crystal, symmetry, functional, energy gain of the FM state over the most stable alternative spin configuration [meV per magnetic atom]
triclinic NiO8RaSn2V2, P-1, ML-r2SCAN+U, -9